ML estimates for materials that may not exist (not simulated directly)

Calculations on a-Te–W–O (15.3 at.% Te, 13.5 at.% W and 71.2 at.% O) with ML-r²SCAN+rVV10 (remark: a learned potential made the glass) yield a density (d) of 5.98 g/cm^3.

With ML-DFT-r2SCAN, we obtain for a-FeHfP (atomic ratio Fe:Hf:P = 44:9:47) (remark: a learned potential made the glass) a density (d) of 6.98 g/cm^3.

With ML-r²SCAN+rVV10, we obtain for amorphous Ti11Se66Ag23 (remark: a learned potential made the glass) a density (d) of 5.69 g/cm^3.

Calculations on a-Al–Ta–Si–O (26 at.% Al, 6.6 at.% Ta, 4 at.% Si and 63.4 at.% O) with ML-r²SCAN+rVV10 (remark: a learned potential made the glass) yield a density (d) of 4.30 g/cm^3.

Calculations on amorphous Zn42Mg30In28 oxide with ML-r²SCAN+rVV10 (remark: a learned potential made the glass) yield a density (d) of 5.34 g/cm^3.

With ML-r²SCAN+rVV10, we obtain for a-Sn–Te–Mg–O (23.5 at.% Sn, 8.2 at.% Te, 2.4 at.% Mg and 65.9 at.% O) (remark: a learned potential made the glass) a density (d) of 6.08 g/cm^3.

Calculations on a-Hf–La–Pb–Si–O (14.3 at.% Hf, 13.9 at.% La, 6 at.% Pb, 3.4 at.% Si and 62.3 at.% O) with ML-r²SCAN+rVV10 (remark: a learned potential made the glass) yield a density (d) of 7.49 g/cm^3.

With ML-DFT-r2SCAN, we obtain for a-YZrB (atomic ratio Y:Zr:B = 23:15:62) (remark: a learned potential made the glass) a density (d) of 4.93 g/cm^3.